Output of a DFT surrogate for materials that may not exist (not first-principles results).

ML-r²SCAN run on fcc zirconium, isolated Ru solute atom finished: heat of solution from its element = 0.05 eV
ML-r²SCAN run on hafnium metal (space group P6_3/mmc), isolated Ru solute atom finished: heat of solution from its element = 0.50 eV